Please note that all values here are machine-learned estimates of the indicated method's results, not actual calculations or measurements. Some random noise has been added.

The ML-r2SCAN data give the work of adhesion (energy per area to part the interface into relaxed surfaces, leaving the impurity where the energy is lower) for an interface holding F at a coverage of 1/2 ML between In(101) and FeB-type HfSi(111) (remark: not checked against measurements) as about 0.53 J/m².
Modelling Ir(001) in contact with anti-CdI2-type Nb2C(01-11) across an interface containing 1.1e15 N atoms per square centimetre (remark: this method has passed no lab check, and failed one on pairs that react) with ML-r2SCAN+rVV10, one finds that the relaxed work of adhesion is about 2.4 J/m2.
The ML-r2SCAN+rVV10 data give the relaxed separation work (lower of the values for leaving the impurity on the film or on the substrate) for B-ended ZrB2(0001) (aluminium diboride structure) covered first with H at a coverage of 0.69 ML and then with Cd(0001) (remark: this method has passed no lab check, and failed one on pairs that react) as 0.79 J/m2.
Density functional theory with ML-r2SCAN puts the impurity-modified work of separation for a film of W(110) on Mn5Si3-type Ti5Si3(10-10) with O at a dose of 1.3e15 cm^-2 at the interface (remark: not checked against measurements) at 1.25 J/m2.
For Tl(0001) in contact with MoB2(01-12) (rhombohedral MoB2 structure) across an interface containing 12.4 H atoms per square nanometre (remark: this method has passed no lab check, and failed one on pairs that react), the interfacial work of separation (both surfaces relaxed, impurity retained by the one that binds it more strongly) expected from ML-r2SCAN+rVV10 is 0.7 J/m².
The table lists the ML-r2SCAN relaxed adhesion energy (work per area to split the interface, minimized over which surface keeps the impurity) for the NiAl(110)/HfN(001) (rock salt structure) interface after the addition of 1.3e15 B atoms per square centimetre (remark: not checked against measurements) as 2.3 J/m2.
Next is the Sb(0001)/B-ended ScB2(11-21) (aluminium diboride structure) stack with a sheet density of 1.9e14 N atoms per cm² between the layers (remark: not checked against measurements), where ML-r2SCAN puts the relaxed separation work (lower of the values for leaving the impurity on the film or on the substrate) at 1.1 J/m².
In ML-r2SCAN, the separation energy per unit area (after relaxation, impurity kept on the side that minimizes the energy) associated with Si-ended A15-type Mo3Si(110) covered first with 3/4 ML of S and then with Pb(001) (remark: not checked against measurements) is 0.24 J/m².
Checked the ML-r2SCAN film-substrate work of separation (including relaxation, with the impurity remaining on the surface where it is more stable) for an overlayer of Y(0001) on polar orthorhombic hafnia-type HfO2(210) with 8.8e14 N atoms per square centimetre at the buried interface (remark: not checked against measurements) and got about 2.50 J/m².
